Predictions of a model fitted to DFT (not first-principles results)

[ML-DFT (r2SCAN)] Sc5IrPd4 (space group P4/mmm): predicted band gap Eg = 0.00 eV
[ML-DFT (r2SCAN)] amorphous Zn61Zr22La11Si6 oxide (remark: a learned potential made the glass): DC dielectric constant = 16.9
[ML-DFT (r2SCAN)] SnCuScSe2S (space group Cmcm): effective mass of a hole (m*h) = 0.83 m0
[ML-DFT (r2SCAN)] Cs6MgIn4TiS12(131) surface (space group P2/m): E_vac − E_VBM = 4.38 eV